Compound; Symmetry; Case; Functional; Remark; Result
MgZrNi2Sb2; I-42d; (100) surface; an ML model of the study of adsorption in HSE06 (starting from r2SCAN+rVV10's structures); -; adsorption energy E_ads of O at the HSE06 level -0.85 eV
yttrium indium molybdenum nitride Y5In2Mo4N7; #63; -; ML-DFT-PBEsol; -; bulk modulus B0 170 GPa
amorphous Al81Si19 oxynitride with 80% N; -; -; ML-r2SCAN+rVV10; a learned potential made the glass; tensile modulus 229 GPa
amorphous Ni89N11; -; -; ML-DFT-r2SCAN; a learned potential made the glass; ΔE_form 0.16 eV per atom